## Y-Ag-Ga compound Y4AgGa3 in C2/m
ML-DFT-r2SCAN results
elastic constant C66: 48.6 GPa

## MgBe2TeO6 in C2/c
ML-DFT-r2SCAN results
elastic constant C66: 83.8 GPa

## W2MoSe3S3 in Cmc21
ML-r2SCAN+rVV10 results
elastic constant C66: 68.5 GPa

## ScCo4Ge2 (scandium cobalt germanide) in P42/mnm
ML-DFT-r2SCAN results
elastic constant C66: 70.0 GPa

## Er2Co3B6 (erbium cobalt boride) in Cmmm
ML-DFT-r2SCAN results
elastic constant C66: 161.2 GPa

## K3ScP2S8 in P21/c
ML-r2SCAN+rVV10 results
elastic constant C66: 9.1 GPa

## Pr2Hf2O5S2 in I4/mmm
ML-DFT-r2SCAN results
elastic constant C66: 86.9 GPa

## Sr2MnSi2Mo3O16 in C2/c
ML-r2SCAN+U results
elastic constant C66: 36.1 GPa

## Ca-Sc-Co compound CaSc4Co5 in P4/mmm
ML-DFT-r2SCAN results
elastic constant C66: 52.8 GPa

## ZrLaSb in P4/nmm
ML-r2SCAN+rVV10 results
elastic constant C66: 64.3 GPa

## PdAg8Ga2 in C2/m
ML-DFT-r2SCAN results
elastic constant C66: 42.6 GPa

## Li14ScAl21Ni14Pd2 in I4/mmm
ML-DFT-r2SCAN results
elastic constant C66: 72.7 GPa

## SrCaIr2Ge2 (strontium calcium iridium germanide) in P4mm
ML-DFT-r2SCAN results
elastic constant C66: 82.2 GPa

## CaAg(SO4)2 in P-1
ML-DFT-r2SCAN results
elastic constant C66: 25.9 GPa

## Mo2S3 (molybdenum sulfide) in P21/m
ML-DFT-r2SCAN results
elastic constant C66: 64.5 GPa

## U-Rh-Zn compound URhZn2 in Immm
ML-DFT-r2SCAN results
elastic constant C66: 50.9 GPa